Na3SrOsN3 (space group R-3) by ML-r2SCAN shifted to the HSE06 gap => predicted energy difference ΔE (absorption onset minus band gap) 0.064 eV